Values estimated by a neural network (not first-principles results).

ML-r2SCAN+rVV10 gives rhombohedral YNa3Cl6 in R-3 an average electron effective mass of 7.6 m_e.

ML-r2SCAN+rVV10 gives R-3m RbLaO2(10-14) on P-3m1 La2O3(01-11) (remark: this method failed a lab check) a work of separation of 0.87 J/m^2.

ML-hybrid DFT (HSE06) gives amorphous Ge16Sb9S64Se11 (remark: a learned potential made the glass) a predicted energy gap excluding band tails of 2.66 eV.

ML-DFT (r2SCAN) predicts that monoclinic Cr3Ni4B9Rh2 in Cm has a predicted energy band gap of 0.00 eV.

ML-DFT (r2SCAN) predicts that ScFe3Co4B6 in P-3m1 has a modulus of rigidity (G) of 120 GPa.

ML-DFT (r2SCAN) predicts that rhombohedral TaBi12O17 in R-3m has an ωp of 1.92 eV.

ML-DFT (r2SCAN) gives cubic Sr4Se3S in Pm-3m an optical dielectric constant calculated with r2SCAN of 4.58.

ML-DFT (r2SCAN) gives rhombohedral Zn9Ge8Ta2O30 in R-3 an average electron effective mass of 0.34 m_e.

ML-r2SCAN+rVV10 with HSE06 band edges gives a H interstitial defect in tetragonal Cu6NbVTe8 in P-42m (remark: further charges may be stable) a (0/−) acceptor level above the valence band of 0.78 eV.

an ML model of a dielectric-dependent hybrid with spin–orbit coupling gives the junction between LaGaO3 and LaScO3 (substrate: Ba0.5Ca0.5TiO3(001)) (remark: this method failed a lab check) a ΔEc (LaScO3 relative to LaGaO3) of 0.65 eV.

ML-DFT (r2SCAN) predicts that PtGe2 in Fm-3m has a room-temperature resistivity of 23.7 uOhm cm.

ML-r2SCAN+rVV10 gives amorphous C31P45Co24 (mass density 3.075 g cm⁻³) (remark: a learned potential made the glass) a tensile modulus of 277 GPa.

ML-DFT (r2SCAN) predicts that rhombohedral Sc4Te4Cl in R-3m has a modulus of rigidity (G) of 20.7 GPa.

ML-DFT (r2SCAN) gives orthorhombic TlSbTeO6 in Imma (remark: without LO-TO splitting) a highest-frequency Γ mode without LO–TO splitting of 828 cm^-1.

ML-hybrid DFT (HSE06) predicts that an Al-for-Be substitution in triclinic Be2Ga2Cu2Te3Se3 in P1 (remark: further charges may be stable) has a (+/0) donor level above the valence band of 1.86 eV.

ML-r2SCAN+rVV10 predicts that MoSi2(001) covered by Cd(0001) (remark: this method failed a lab check) has a work of separation of 1.48 J/m^2.

ML-DFT (r2SCAN) predicts that orthorhombic Sr5Ag2N in Fmmm has a room-temperature resistivity of 47 uOhm cm.

ML-hybrid DFT (HSE06) predicts that a vacancy on the Pd sublattice in orthorhombic Rb2NiPd2S4 in Fmmm (remark: further charges may be stable) has a (0/−) acceptor level above the valence band of 0.97 eV.

ML-r2SCAN+rVV10 with HSE06 band edges gives Cmcm FeAl6(100) on top of P-3m1 SnS2(0001) (remark: this method failed a lab check) a Schottky barrier Φn of 0.53 eV.

ML-r2SCAN+rVV10 gives amorphous 73.2SrO-9.3Sc2O3-10.9ZrO2-6.6SiO2 (mol%) (remark: a learned potential made the glass) a density of 4.36 g cm⁻³.

ML-r2SCAN+rVV10 predicts that BaO-terminated BaZrO3(001) covered by CoAl(110) (remark: this method failed a lab check) has a work of separation of 0.85 J/m^2.

ML-r2SCAN+rVV10 with HSE06 band edges gives SrMoO4(112) covered by Pb(111) a Schottky barrier Φn of 0.96 eV.

ML-DD-RSH-CAM gives a Te antisite on the Sn site in rhombohedral Sn2Ge3Te5 in R3m (remark: further charges may be stable) a (+/0) donor level above the valence band of 0.02 eV.

ML-DFT (r2SCAN) predicts that tetragonal MnGaAl2 in P4/mmm (remark: without LO-TO splitting) has a highest-frequency Γ mode without LO–TO splitting of 326 cm^-1.